compound & space group & functional & ΔH$_{f}$ [eV per atom] \\
\hline
YAl3C3 & P63/mmc & ML-r2SCANh & -0.47 \\